Output of a DFT surrogate (not simulated directly)

ScInGe [P-62m], In–Ge antisite pair, charge: 0
functional: ML-r²SCAN
formation energy of a close antisite pair: 0.68 eV

Sc2TaTi3Nb6 [P3121]
functional: ML-r²SCAN
ħω_p: 3.12 eV

Cr4Cu5As2P2O21(014) surface [P21/m], from the bulk band edges
functional: ML-r²SCAN
ionisation energy: 6.41 eV

RbScPb [P4/nmm]
functional: ML-r²SCAN
B0: 18.8 GPa

ZrO2(001) (tetragonal zirconia type)–CuZn(110) interface
functional: ML-r2SCAN+rVV10 with HSE06 band edges
Schottky barrier Φn: 1.11 eV

WO3N2H4 [P3221]
functional: ML-r2SCAN+U+rVV10
estimated band gap: 3.63 eV

VPtO2 [Pc]
functional: ML-r2SCAN+U
remark: without LO-TO splitting
highest-frequency Γ mode without LO–TO splitting: 678 cm^-1

TiAl on Ge(001)
functional: ML-r²SCAN
interfacial energy: 0.44 J m⁻²

a-SiO2/a-HfO2 interface with Ho–Ta oxide interlayer (cation ratio 75:25)
functional: ML-r²SCAN
remark: a learned potential made the glass; this method failed a lab check; the HfO2 is largely crystalline
Vth shift: -0.235 V

Ca4CdS5 [I-4m2], neutral vacant cadmium site (Va_Cd), Cd-rich
functional: ML-r²SCAN
defect formation enthalpy ΔHf: 4.01 eV

Ba2CrUS6 [C2/m]
functional: ML-r²SCAN
ΔEf: -1.85 eV/atom

CdSe/ZnS0.25Te0.75 on GaSb(001)
functional: ML-HSE06 + SOC
remark: this method failed a lab check
conduction band discontinuity ΔEc (positive if higher in ZnS0.25Te0.75): 0.95 eV